Values estimated by a neural network for possibly hypothetical materials:

Within ML-r2SCAN meta-GGA, Ca3O8Ta2 [R-3, No. 148] is found to have a shear modulus of 41.7 GPa.

Ag2S4SiSr [Pmn21, No. 31] was studied in ML-r²SCAN+rVV10, where its mean electron mass equals 0.28 m_e.

Within ML-r2SCAN meta-GGA, GeO5Sb2 [Cmc21, No. 36] is found to have a mean linear thermal expansion at 300 K of 9.7 ppm/K.

Within an ML model of a dielectric-dependent hybrid+SOC, the β-Al0.25In0.25Ga1.5O3/β-AlGa0.75In0.25O3 interface on β-Ga2O3(010) (remark: this method failed a lab check) is found to have a hole barrier from the first layer into the second of 0.09 eV.

Within ML-r2SCAN meta-GGA, Al5Ba2Cu5 [Amm2, No. 38] is found to have a shear modulus of 41.4 GPa.

CsSrFe4Rh15O30 [P21] was studied in ML-r²SCAN+U+rVV10 and HSE06, where its static permittivity equals 11.7.

Within ML-r²SCAN+rVV10 with HSE06 band edges, the Ca2AsI(10-14)/Mg3Nb6O11(01-12) interface is found to have a valence offset (film less substrate) of -0.58 eV.

non-crystalline Ti0.44Bi0.41La0.15Ox was studied in ML-r²SCAN+rVV10 (remark: a learned potential made the glass), where its formation energy equals -2.66 eV/atom.